| Compound | Space group | System | Theory | Remark | Result |
|---|---|---|---|---|---|
| Ca₄SnSb | I4mm | - | ML-r2SCAN+rVV10 | - | predicted energy band gap 0.00 eV |
| IrSbBr₆ | C2 | - | ML-r2SCAN+rVV10 | - | predicted energy band gap 1.62 eV |
| GaSe | P63/mmc | F on Se's site, in the growth that favours it most | ML-r2SCAN+rVV10 with HSE06 band edges | further charges may be stable | formation energy with the Fermi level at midgap 1.66 eV |
| Be₃Zn₁₄In₁₂Te₂₉Se₆ | R3 | - | ML-r2SCAN+rVV10 and HSE06 | - | high-frequency dielectric constant 7.69 |
| interface of NaTaO₃ with CaₓPb₁₋ₓSnO₃ (x = 0.5), strained to KNbO₃ (001) | - | - | an ML model of a dielectric-dependent hybrid + spin-orbit coupling | this method failed a lab check | barrier height for holes going from NaTaO₃ to Ca₀.₅Pb₀.₅SnO₃ -0.82 eV |
| Al₄C₃ | R-3m | Al_C center | ML-r2SCAN with HSE06 band edges | further charges may be stable | (−1/0) level relative to the valence band maximum 0.93 eV |
| Tl in the Ru matrix (T = 650 K) | - | - | ML-DFT-r2SCAN | - | segregation free energy at grain boundaries (ΔF_seg) -0.96 eV |
| Rb₅Ce₃BePo₈ | P6₃/mmc | - | ML-r2SCAN+rVV10 | - | formation energy -1.23 eV atom⁻¹ |
| Pr₄O₄Se₃ | Amm2 | - | ML-DFT-r2SCAN | - | shear modulus 35.2 GPa |
| interface of Si₁₋ₓGeₓ (x = 0.59375) with Si₁₋ₓGeₓ (x = 0.1875), strained to Si₀.₅Ge₀.₅ (001) | - | - | ML-HSE06 + spin-orbit coupling | this method failed a lab check | barrier height for holes going from Si₀.₄₀₆₂₅Ge₀.₅₉₃₇₅ to Si₀.₈₁₂₅Ge₀.₁₈₇₅ 0.27 eV |
| amorphous Ge19P14In8Se59 | - | - | ML-r2SCAN+rVV10 | a learned potential made the glass | Young's modulus 20.6 GPa |
| Ba₃PbSi₄O₁₂ | R3m | - | ML-DFT-r2SCAN | - | electronic dielectric permittivity ε_el (r2SCAN meta-GGA) 3.07 |